Estimated by a model fitted to DFT

With estimated r2SCAN+rVV10, we obtain for P41212 TeO2(100) on Pnma ThS2(011) a work of separation of 0.94 J/m².
Calculations on TiTe₂(0001) on top of Cu₃Al(001) with estimated r2SCAN+rVV10 yield a work of separation of 0.93 J/m².
Calculations on Co₂MnAl(100) on top of tetragonal YSi₂(001) with estimated r2SCAN+rVV10 yield a work of separation of 4.5 J/m².
Calculations on InAs(100) on top of LaN(100) with estimated r2SCAN+rVV10 yield a work of separation of 1.05 J/m².
Calculations on Hf₅Te₄(100) on top of LuIr₂(100) with estimated r2SCAN+rVV10 yield a work of separation of 2.09 J/m².
With estimated r2SCAN+rVV10, we obtain for P-6m2 WC(10-10) on P4/nmm LaOBr(001) (remark: this method failed a lab check: work of separation) a work of separation of 0.25 J/m².
With estimated r2SCAN+rVV10, we obtain for I4/mcm CoSn2(110) on Cmcm ZrGe2(021) a work of separation of 1.64 J/m².
Calculations on Cmcm TaB(010) on Fm-3m CoSi2(111) with estimated r2SCAN+rVV10 yield a work of separation of 4.76 J/m².
Calculations on Ti₂GaC(0001) on top of Pm(0001) with estimated r2SCAN+rVV10 yield a work of separation of 3.11 J/m².
Calculations on Rh(110) on top of Sr₂Si(001) with estimated r2SCAN+rVV10 (remark: this method failed a lab check: work of separation) yield a work of separation of 2.83 J/m².
With estimated r2SCAN+rVV10, we obtain for YP(100) on top of SrGa₄(112) a work of separation of 0.94 J/m².
Calculations on Pm-3m SmRh(111) on I4/mmm TiAl3(101) with estimated r2SCAN+rVV10 yield a work of separation of 3.73 J/m².